| formula | symmetry | system | theory | workfunction [eV] |
|---|---|---|---|---|
| tetragonal NbAu₄ | I4/m | (110) surface plane | ML-r2SCAN meta-GGA | 4.93 |